Estimates for ideal, clean interfaces

[ML-estimated r²SCAN+rVV10] Hf5Te4 (100) deposited on YPt2 (110): work of separation = 1.5 J m⁻²
[ML-estimated r²SCAN+rVV10] cubic TaN (100) deposited on Ca4Bi2O (001) (remark: this method failed a lab check: work of separation): work of separation = 1 J m⁻²
[ML-estimated r²SCAN+rVV10] K (100) deposited on Ag (111): work of separation = 0.9 J m⁻²
[ML-estimated r²SCAN+rVV10] t-HfO2 (001) deposited on Y3GaO6 (110): work of separation = 1.5 J m⁻²
[ML-estimated r²SCAN+rVV10] Pnma NdScO3(100) on Pnma NaMgF3(010): work of separation = 1 J m⁻²
[ML-estimated r²SCAN+rVV10] NiB (111) deposited on VB (010): work of separation = 4.8 J m⁻²
[ML-estimated r²SCAN+rVV10] NiSi (111) deposited on TbMg (100): work of separation = 3.5 J m⁻²
[ML-estimated r²SCAN+rVV10] PdTe (10-10) deposited on GaAs (110) (remark: this method failed a lab check: work of separation): work of separation = 1 J m⁻²
[ML-estimated r²SCAN+rVV10] Pnma CuSbS2(100) on Immm K2PtS2(001): work of separation = 0.5 J m⁻²
[ML-estimated r²SCAN+rVV10] Nb3S4 (11-20) deposited on Na (110): work of separation = 1 J m⁻²
[ML-estimated r²SCAN+rVV10] NbAs2 (001) deposited on Tl (10-10): work of separation = 1.4 J m⁻²
[ML-estimated r²SCAN+rVV10] PdHg (101) deposited on NdPdBi (100) (remark: this method failed a lab check: work of separation): work of separation = 1.6 J m⁻²
[ML-estimated r²SCAN+rVV10] P-421c Pd4S(110) on I4/mcm W2B(101): work of separation = 4.9 J m⁻²
[ML-estimated r²SCAN+rVV10] ZrTe5 (021) deposited on NbP (101): work of separation = 1.4 J m⁻²
[ML-estimated r²SCAN+rVV10] PrMg2 (111) deposited on β-MoTe2 (001): work of separation = 1.6 J m⁻²
[ML-estimated r²SCAN+rVV10] V3Ge (100) deposited on YPd3 (100): work of separation = 3.9 J m⁻²
[ML-estimated r²SCAN+rVV10] cubic NbN (100) deposited on Ta2C (01-11): work of separation = 3.2 J m⁻²
[ML-estimated r²SCAN+rVV10] HoRh (111) deposited on SmRh (110): work of separation = 3 J m⁻²
[ML-estimated r²SCAN+rVV10] VN (100) deposited on SrRuO3 (010): work of separation = 3.7 J m⁻²
[ML-estimated r²SCAN+rVV10] Rh2P (111) deposited on KBr (110) (remark: this method failed a lab check: work of separation): work of separation = 0.5 J m⁻²
[ML-estimated r²SCAN+rVV10] R-3m Pt3Te4(0001) on P2/c GdTaO4(010) (remark: this method failed a lab check: work of separation): work of separation = 0.4 J m⁻²
[ML-estimated r²SCAN+rVV10] Cmcm YSi(111) on Pm-3m TiIr3(100): work of separation = 4.3 J m⁻²
[ML-estimated r²SCAN+rVV10] HoTl (111) deposited on RuGa2 (001) (remark: this method failed a lab check: work of separation): work of separation = 2.5 J m⁻²
[ML-estimated r²SCAN+rVV10] R-3m RbTbSe2(0001) on P4/nmm BaHCl(001): work of separation = 0.1 J m⁻²
[ML-estimated r²SCAN+rVV10] VRh3 (100) deposited on V (100): work of separation = 5 J m⁻²
[ML-estimated r²SCAN+rVV10] α-W (111) deposited on RbLuS2 (10-14) (remark: this method failed a lab check: work of separation): work of separation = 1.4 J m⁻²
[ML-estimated r²SCAN+rVV10] HgIn (01-12) deposited on RbTbS2 (10-14) (remark: this method failed a lab check: work of separation): work of separation = 0.6 J m⁻²
[ML-estimated r²SCAN+rVV10] LiGa (100) deposited on ThSe2 (100) (remark: this method failed a lab check: work of separation): work of separation = 0.9 J m⁻²
[ML-estimated r²SCAN+rVV10] LaCu2 (10-11) deposited on ScPt3 (110): work of separation = 4 J m⁻²
[ML-estimated r²SCAN+rVV10] TaRu (101) deposited on LiNbO2 (0001) (remark: this method failed a lab check: work of separation): work of separation = 1 J m⁻²
[ML-estimated r²SCAN+rVV10] P63/mmc Ta4AlC3(0001) on Pm-3m SmRh(100): work of separation = 4.6 J m⁻²
[ML-estimated r²SCAN+rVV10] Mo2B (101) covered by Sb (0001) (remark: this method has passed no lab check, and failed one on pairs that react): work of separation = 2.3 J m⁻²